ML-r2SCAN meta-GGA gives monoclinic ordered NiSn₀.₇₅Si₀.₂₅ in P2₁/m a K of 127 GPa. ML-r2SCAN meta-GGA predicts that monoclinic In₂CuAu intermetallic in P2₁/m has a K of 81 GPa. ML-r2SCAN meta-GGA gives tetragonal Mg₃HfAu₄ intermetallic in P4/mmm a K of 104 GPa. ML-r2SCAN meta-GGA gives monoclinic Ag₆TiP₂O₁₀ in Cm a K of 85 GPa. ML-r2SCAN+rVV10 gives triclinic scandium selenide (ScSe₂) in P1̄ a K of 35 GPa. ML-r2SCAN meta-GGA gives monoclinic lanthanum zirconium copper fluoride (La₃Zr₂CuF₁₂) in P2₁/m a K of 75 GPa. ML-r2SCAN meta-GGA predicts that tetragonal In₃Ga₂Mo₄W₃ intermetallic in P4/mmm has a K of 154 GPa. ML-r2SCAN meta-GGA predicts that tetragonal ordered Mg₀.₇₅Zn₀.₂₅Au in P4/mmm has a K of 100 GPa.